## orthorhombic NiI₂F₂ (Cmmm, no. 65)
ML-r2SCAN+U+rVV10 results
estimated bandgap: 0.00 eV

## monoclinic Sr₅CaO₆ (C2/m, no. 12)
ML-r²SCAN results
estimated bandgap: 3.84 eV